Output of a DFT surrogate (not simulated directly):

When Cs3BeF5 in I4/mcm (at 300 K) is calculated with ML-r2SCAN meta-GGA, the median vg of heat-carrying phonons is 1.55 km/s. When tetragonal MgSm₂Al₂O₇ in I4/mmm (for T = 300 K) is calculated with ML-r2SCAN meta-GGA, the median vg of heat-carrying phonons is 3.74 km/s. When monoclinic AgScS₂ in C2/m (for T = 300 K) is calculated with ML-r2SCAN meta-GGA, the median vg of heat-carrying phonons is 2.49 km/s. When monoclinic BaW₃O₆(PO₄)₂ in P2₁/m (for T = 300 K) is calculated with ML-r²SCAN+U, the median vg of heat-carrying phonons is 2.08 km/s. When monoclinic Na₃In₉Te₅S₁₀ in P2/c (for T = 300 K) is calculated with ML-r2SCAN meta-GGA, the median vg of heat-carrying phonons is 1.51 km/s. When orthorhombic Ca₂WTeO₈ in Pnc2 (for T = 300 K) is calculated with ML-r2SCAN meta-GGA, the median vg of heat-carrying phonons is 2.56 km/s. When tetragonal BeSiSb₂ in I4̄2d (for T = 300 K) is calculated with ML-r²SCAN+rVV10, the median vg of heat-carrying phonons is 2.46 km/s. We ran ML-r²SCAN+U on NaCoF4 in P21/c (at 300 K) and found that its median vg of heat-carrying phonons is 2.40 km/s. We ran ML-r2SCAN meta-GGA on monoclinic Sm₂SCl₄ in C2/c (for T = 300 K) and found that its median vg of heat-carrying phonons is 2.09 km/s. When tetragonal Sr₄Ga₂Te₂S₅ in P4/mbm (for T = 300 K) is calculated with ML-r²SCAN+rVV10, the median vg of heat-carrying phonons is 2.19 km/s. When orthorhombic CaNiOS in Ibam (for T = 300 K) is calculated with ML-r2SCAN meta-GGA, the median vg of heat-carrying phonons is 2.98 km/s. When Na3Zn4Cd8P9 in P4/mmm (at 300 K) is calculated with ML-r2SCAN meta-GGA, the median vg of heat-carrying phonons is 1.85 km/s.